Machine-learning estimates, not calculations

Compound & Space group & System & Functional & Migration barrier [eV] \\
\hline
ZnTe & F-43m & Pd migration by the interstitial mechanism, zinc-blende, charge 0 & ML-predicted HSE06 & 0.4 \\
rhombohedral lanthanum aluminium oxide & R$\bar{3}$c & antimony interstitial migration, q = -1 & ML-predicted r2SCAN & 0.95 \\
LiTaO3 & R3c & Pd migration by the interstitial mechanism, rhombohedral, charge +2 & surrogate r2SCAN & 1.76 \\
4H-carborundum & P6$_3$mc & silicon-vacancy-assisted migration of silicon-site lanthanum, q = +3 & estimated r2SCAN & 5.3 \\
hexagonal lanthanum sesquioxide & P$\bar{3}$m1 & oxygen-vacancy-assisted migration of oxygen-site carbon, q = -2 & surrogate r2SCAN & 2.19 \\
wurtzite zinc monoxide & P6$_3$mc & fluorine interstitial migration, q = +1 & ML-HSE06 & 1.69 \\
zinc-blende boron nitride & F$\bar{4}$3m & cobalt interstitial migration, q = +1 & ML-estimated r2SCAN & 1.29 \\
zircon-type hafnium(IV) silicate & I4$_1$/amd & arsenic interstitial migration, q = +5 & estimated r2SCAN & 1.52 \\
polar orthorhombic hafnium(IV) oxide & Pca2$_1$ & oxygen-vacancy-assisted migration of oxygen-site arsenic, q = +1 & ML-predicted HSE06 & 2.14 \\
α-quartz germanium(IV) oxide & P3$_1$21 & boron interstitial migration, q = +3 & surrogate r2SCAN & 0.8 \\
zinc-blende gallium monophosphide & F$\bar{4}$3m & boron interstitial migration, q = +3 & ML-estimated r2SCAN & 1.28 \\
fluorite-type calcium difluoride & Fm$\bar{3}$m & barium interstitial migration, q = +2 & ML-HSE06 & 2.61 \\